Note: every value here is a machine-learned estimate of the named method's result; none was calculated or measured. Some random noise has been added.

The estimated r2SCAN+rVV10 prediction for the relaxed work of adhesion of Sn(100)/AlF3(01-12) with 5.2 atoms of F per square nanometre between film and substrate (remark: this method failed a lab check: a work of adhesion's change between two substrates) is 0.9 J/m^2.
[estimated r2SCAN meta-GGA] The interfacial work of separation (both surfaces relaxed, impurity retained by the one that binds it more strongly) for In(101) in contact with Sr-terminated SrVO3(001) across an interface containing Si at a dose of 2.7e14 cm^-2 (remark: not checked against measurements) is 0.8 J/m^2.
Within the estimated r2SCAN meta-GGA approximation, the interfacial work of separation for V(110) on LaAlO3(11-20) with B at 0.75 monolayer coverage where the two meet (remark: not checked against measurements) takes the value 1.50 J/m^2.
Note on the Al3Sc(111)/Al-terminated V2AlC(0001) boundary decorated with 6.4 atoms/nm² of F (remark: this method has passed no lab check, and failed one on pairs that react): relaxed work of separation with estimated r2SCAN+rVV10 is 1.33 J/m^2.
Estimated r2SCAN meta-GGA predicts the impurity-modified work of separation for a film of Pt(001) on Li-terminated LiAlO2(101) with 1/3 ML of Si at the interface (remark: not checked against measurements) to be about 1.58 J/m^2.
Note on an overlayer of Co(0001) on ScPO4(100) with 7.9e14 atoms/cm² of O at the buried interface (remark: this method failed a lab check: a work of adhesion's change between two substrates): relaxed separation work with estimated r2SCAN+rVV10 is 0.6 J/m^2.
We consider Cu(111) bonded to TiN(001) with B at a coverage of 0.15 ML in between (remark: not checked against measurements), for which the estimated r2SCAN meta-GGA interfacial work of separation is 1.92 J/m^2.
Modelling Cu(111) bonded to TiO2-terminated SrTiO3(001) with a sheet density of 1.1e15 H atoms per cm² in between (remark: this method failed a lab check: a work of adhesion's change between two substrates) with estimated r2SCAN+rVV10, one finds that the work of separation is 0.8 J/m^2.
What does estimated r2SCAN meta-GGA give for the relaxed interfacial work of separation of a layer of Cd(0001) on a substrate of B-terminated Ta2B(001) with 11.0 B atoms per square nanometre sandwiched between them (remark: not checked against measurements)? about 1.12 J/m^2.
